Rough figures, taken from calculations and perturbed at random.

System: an Y–P defect pair (Y_Zr–P_Si) in tetragonal ZrSiO4 (I41/amd); functional: approximate HSE; Eb (positive means attraction) for P_Si^{+1} + Y_Zr^{0} -> (P_Si-Y_Zr)^{+1}: about 0.0 eV.
The Eb (positive means attraction) for n-type limit, EF = Ec that approximate HSE assigns to a H–Ge defect pair (H_i–Ge_Si) in quartz (SiO2) (P3221) is 0.19 eV.
The approximate r²SCAN number for the segregation energy relative to bulk silicon of an interstitial Cu atom at the Si0.5Ge0.5-on-Si(001) interface (0.84·10¹⁴ at./cm²) (remark: another sort of site lies lower; the alloy is an ordered stand-in) is -0.03 eV.
For the band offset CBM(Mo0.25W0.75Se2) − CBM(HfSe2) of the 2D heterostructure MoxW1−xSe2 (x = 0.25)/HfSe2, approximate r²SCAN+rVV10 with HSE06 band edges yields about 1.1 eV.
The short answer is that the approximate HSE acceptor level (0/−1) above Ev for a vacancy–Zr defect pair (Vac_O–Zr_Hf) in orthorhombic HfO2 (Pca21) is about 5.91 eV.
Using approximate PBE0, we find that the Eb (positive means attraction) for Be_Al^{-1} + Vac_N^{+1} -> (Be_Al-Vac_N)^{0} for Be on Al's site next to a vacancy of N in wurtzite AlN (P63mc) is 1.61 eV.
If you need the band offset VBM(ZrO2) − VBM(ScAl3N4) for a cubic ZrO2 (110)/ScAl3N4 (010) [wurtzite (11-20)] junction, approximate r²SCAN+rVV10 with HSE06 band edges gives -1.10 eV.
With exchange and correlation described by approximate HSE, the ΔEm for migration in the (0 0 1) plane for C_i diffusion in rhombohedral LaAlO3 (R-3c, net charge +4) is 2.42 eV.
What does approximate HSE give for the ΔEm for migration in the (0 0 1) plane of Pd_i diffusion in rhombohedral LiTaO3 (R3c, net charge 0) (remark: In r2SCAN a form with the displaced host atom further from the guest, or the host further rearranged, lies up to 0.4 eV below the lowest compact form)? 0.12 eV.
Approximate HSE predicts the Eb (positive means attraction) for neutral pair from neutral constituents for a Ga–B defect pair (Ga_Al–B_Al) in wurtzite AlN to be 0.5 eV.
The band offset VBM(Ba2MgWO6) − VBM(Sb2Te3) obtained with approximate r²SCAN+rVV10 with HSE06 band edges for a Ba2MgWO6 (111)/Sb2Te3 (0001) junction is -0.28 eV.
